Estimates from a network trained on simulations for real and hypothetical materials (not first-principles results)

NpI₂H (space group C2/m) by ML-r2SCAN+rVV10 shifted to the HSE06 gap → birefringence in the long-wavelength limit 0.10
RbLiSnAs2 (space group C2/m) by ML-r2SCAN+rVV10 → DOS-weighted average phonon frequency ωav 156 cm^-1
Ti2Rh3 (space group I4/mmm) by ML-revTPSS → magnetic moment per atom 0.00 μ_B/atom
SrN₂Bi (space group Pmmn) by ML-r2SCAN+rVV10 → universal anisotropy index A^U 2.6
Mg2Ga2S5 (space group P-3m1), at 300 K by ML-r2SCAN+rVV10 → median vg of heat-carrying phonons 2.8 km/s
Y₈MgZn₈Fe₇ (space group P6̄2m) by ML-DFT-r2SCAN → luminous transmittance T_lum for a 10 nm thin film 25 %
MgMoPt₆ (space group P4/mmm) by ML-DFT-r2SCAN → elastic constant C11 351 GPa
K₂SiS₃ (space group P2/m) by ML-DFT-r2SCAN → electron effective mass including polaronic renormalisation 2.9 m0
Gd2Zr2O7 (space group C2221), at 300 K by ML-DFT-r2SCAN → median free path of the heat carriers 20 nm
GaZr₃F₁₅ (space group Pnna) by ML-DFT-r2SCAN → Fröhlich polaron coupling constant for holes 17
CaAgBi₂ (space group P4/nmm) by ML-r2SCAN+rVV10 → binding energy per atom relative to free atoms (SOC included) 2.8 eV/atom
1:2 ordered perovskite Ca₃MgNb₂O₉ by ML-r2SCAN+U → compressional wave velocity 7.9 km/s
NaSmO₂ (space group P2₁/c), for T = 300 K by ML-DFT-r2SCAN → median τ of heat-carrying phonons 8 ps
Ni2GaCr3S8 (space group R-3m) by ML-DFT-r2SCAN → Debye temp. 423 K
K₂CdAg₄S₄ (space group Ibam) by ML-DFT-r2SCAN → vibrational Helmholtz energy A_vib at 600 K -221 meV/atom
BV₇O₁₉ (space group P6̄c2) by ML-DFT-r2SCAN → Debye temp. 396 K
ScMg₁₄In (space group P4/mmm) by ML-DFT-r2SCAN → maximum plasma frequency 5.2 eV
ZrZnIn₂Po (space group Ibam) by ML-DFT-r2SCAN → lowest plasma frequency ωp 2.4 eV
Al₂PdPtAu₂ (space group P6̄2m) by ML-DFT-r2SCAN → imaginary part of the interband dielectric function at 5 eV 6.4
BaTe₅ (space group P2₁/m) by ML-DFT-r2SCAN → universal anisotropy index A^U 2.2
Rb6TeO6 (space group R-3), at 300 K by ML-DFT-r2SCAN → lattice thermal conductivity 1.1 W/m·K
CsZnSb (space group P-6m2) by ML-r2SCAN+rVV10 and r2SCAN → maximum piezoelectric energy-harvesting figure of merit (FOM) 0.1 GPa
Cs2CdBr2F2 (space group I4/mmm) by ML-r2SCAN with spin–orbit coupling → k-linear spin-splitting coefficient of the valence band 0.000 eV Å
BeCrTi(PO₄)₃ (space group R3c) by ML-r2SCAN+U → in-plane (ab) electron effective mass 28 m0